Estimates for ideal, clean interfaces

* P213 CoSi(100) deposited on I4/mcm Co2B(101): estimated r²SCAN+rVV10 work of separation W_sep 4.03 J m⁻²
* P63/mmc YCuO2(11-20) on R-3 MgPSe3(0001): estimated r²SCAN+rVV10 work of separation W_sep 0.44 J m⁻²
* Ga(010) bonded to YF3(001) (β-YF3 structure): estimated r²SCAN+rVV10 (remark: this method failed a lab check: a work of adhesion's change between two substrates) work of separation W_sep 0.45 J m⁻²
* Pmmn TaNi3(001) on I41md NbP(001): estimated r²SCAN+rVV10 work of separation W_sep 4.56 J m⁻²